## BaAg3F7 (space group #8)
ML-DFT-HSE06 results
predicted bandgap: 1.25 eV

## M-terbium orthotantalate
ML-DFT-HSE06 results
remark: 4f levels left out
predicted bandgap: 5.78 eV

## CdBa4S5 (space group #156)
ML-HSE06+D3 results
predicted bandgap: 2.74 eV

## BaSrLi2O3 (space group #81)
ML-DFT-HSE06 results
predicted bandgap: 4.74 eV